Estimated by a model fitted to DFT

zinc-blende GaP [F-43m], O on P's site next to interstitial Be / ML-estimated HSE06 (remark: shallow levels aren't counted) / trap level Et − Ev (+/-) 1.78 eV
bixbyite In₂O₃ [Ia3̄, cubic], Nb–Be complex (Nb_In–Beᵢ) / ML-HSE06 / association energy (neutral pair from neutral constituents, > 0 is attractive) -0.68 eV
HfZrO4 [Pc], As on O's site next to Sr on Hf's site, an ordered alloy / estimated HSE06 (remark: shallow levels aren't counted) / trap level Et − Ev (3+/+) 2.17 eV
diamond (C), Bi–Cu complex (Bi_C–Cuᵢ) / ML-estimated HSE06 (remark: shallow levels aren't counted) / trap level Et − Ev (-/2-) 5.29 eV